# A fitted model's guesses for materials that may not exist (not simulated directly)

AlSb₀.₃₁₂₅As₀.₆₈₇₅/GaSb₀.₃₇₅As₀.₆₂₅, (110) orientation, at the in-plane lattice constant of InP was studied in ML-HSE06 + SOC (remark: this method failed a lab check), where its conduction-band offset (GaAs₀.₆₂₅Sb₀.₃₇₅ minus AlAs₀.₆₈₇₅Sb₀.₃₁₂₅) equals -0.49 eV.
The (2 1 0) facet of As1 Ga1 O3 (P4₂nm, No. 102) was studied in ML-DFT-r2SCAN, where its surface formation energy equals 0.61 J/m².